Surrogate-model predictions

With surrogate HSE06, we obtain for H at an interstitial site paired with one Al atom in place of a host Zr atom at nearest-neighbour distance in ZrSiO4 in I41/amd a binding energy (positive if they attract) (between neutral defects) of 5.94 eV.
With surrogate HSE06, we obtain for one Hf atom in place of a host Si atom paired with interstitial Fe at nearest-neighbour distance in alpha-quartz SiO2 in P3221 a defect-pair binding energy for Hf_Si(0) + Fe_i(0) → Hf_Si–Fe_i(0) of 0.47 eV.
With estimated HSE06, we obtain for interstitial H next to an extra, interstitial Li atom in zinc-blende GaAs a pair binding energy for a Fermi level at mid-gap of 0.34 eV.
Calculations on Ca on Al's site next to interstitial vanadium (V, which isn't a vacancy) in wurtzite AlN in P63mc with ML-HSE yield an Eb (Ca_Al′ + vanadium_i^• ⇌ (Ca_Al-vanadium_i)^×, positive means attraction) of 0.96 eV.
With estimated HSE06, we obtain for In occupying one Ga site next to Si on the Ga sublattice in zinc-blende GaSb in F-43m an energy gain upon In_Ga(0) + Si_Ga(+1) → In_Ga–Si_Ga(+1) of 0.02 eV.
With ML-estimated HSE06, we obtain for Sr occupying one Sn site next to S occupying one O site in rutile SnO2 a pair binding energy (S_O(0) + Sr_Sn(-2) → S_O–Sr_Sn(-2)) of 0.31 eV.
With ML-HSE06, we obtain for a complex of Ti on the Si sublattice and a single As atom replacing Hf at nearest-neighbour separation in zircon-type HfSiO4 a binding energy of the pair in charge state -3 of 0.43 eV.
With ML-predicted HSE06, we obtain for the nearest-neighbour pair of Sc on the Hf sublattice and one P atom in place of a host O atom in Hf0.5Zr0.5O2 in hafnia's polar orthorhombic form, with Hf and Zr in alternate (001) planes a binding energy (positive if they attract) (between neutral defects) of 2.59 eV.
Calculations on the As-on-Ga substitution adjacent to a single Cd atom replacing Ga in wurtzite GaN with estimated HSE06 yield a binding energy (positive if they attract) (As_Ga(0) + Cd_Ga(-1) → As_Ga–Cd_Ga(-1)) of 0.25 eV.
With estimated HSE06, we obtain for the 1NN complex of the In-on-Ge substitution with Ga substituting for Ge in rutile GeO2 a complex binding energy, Ga_Ge(-1) + In_Ge(0) → Ga_Ge–In_Ge(-1) of 0.19 eV.
With ML-estimated HSE06, we obtain for the nearest-neighbour pair of In occupying one Hf site and a single La atom replacing Hf in monoclinic HfO2 a binding energy of the neutral pair of 1.25 eV.
With surrogate HSE06, we obtain for Li at a Si site paired with interstitial H in SiGe, ordered as zinc blende (the real alloy is random) an association energy for Li_Si(-2) + H_i(+1) → Li_Si–H_i(-1) of 1.51 eV.
With ML-HSE06, we obtain for B on the C sublattice with S at a site normally held by Si as its nearest neighbour in 3C-SiC a binding energy (positive if they attract) (Fermi level at mid-gap) of 2.22 eV.
With ML-predicted HSE06, we obtain for a nearest-neighbor pair of a C atom at an interstitial site and a Na atom occupying a Si site in beta-Si3N4 in P63/m a binding energy (attraction positive) for Na_Si(-3) + C_i(0) → Na_Si–C_i(-3) of 1.05 eV.
With surrogate HSE06, we obtain for a complex of a C atom at an interstitial site and interstitial K in corundum (Al2O3) a pair binding energy at total charge +2 of -0.02 eV.
With surrogate HSE06, we obtain for the C_As-C_In pair in CuAu-I ordered InGaAs2 (an ordered alloy) a Fermi-level-dependent binding energy at mid-gap of 0.28 eV.
With ML-HSE06, we obtain for substitutional Sn on the Y site directly beside the Li_Y substitutional defect in cubic Y2O3 in Ia-3 a neutral complex dissociation energy of 4.01 eV.
Calculations on a nearest-neighbor pair of a Ru_Ge substitution and substitutional As on the Ge sublattice in diamond-cubic Ge with ML-predicted HSE06 yield a E_B (neutral) of 0.45 eV.
With ML-predicted HSE06, we obtain for a nearest-neighbor pair of a N atom at an interstitial site and Cd on the Zr site in monoclinic ZrO2 a binding energy (positive if they attract) (between neutral defects) of 3.82 eV.
Calculations on magnesium on the zinc site next to zirconium on the zinc site in zinc-blende ZnS with surrogate HSE06 yield a binding energy (positive if they attract) (Mg_Zn(0) + Zr_Zn(0) → Mg_Zn–Zr_Zn(0)) of 0.11 eV.
With ML-HSE06, we obtain for the Sn_La-Sn_La pair in rhombohedral perovskite LaAlO3 a binding energy of the complex formed via Sn_La(-1) + Sn_La(+1) → Sn_La–Sn_La(0) of 0.42 eV.
With ML-HSE06, we obtain for an extra, interstitial zinc atom beside a chlorine atom occupying an oxygen site in wurtzite ZnO a binding energy with the Fermi level at the valence band's top of -1.07 eV.
Calculations on C at a site normally held by O directly beside a single In interstitial in cubic In2O3 with estimated HSE06 yield a complex binding energy for total charge +7 of -3.07 eV.
With estimated HSE06, we obtain for a Cu atom at an interstitial site beside Cr replacing a Si atom in silicon an association energy for Cr_Si(+1) + Cu_i(+1) → Cr_Si–Cu_i(+2) of 0.01 eV.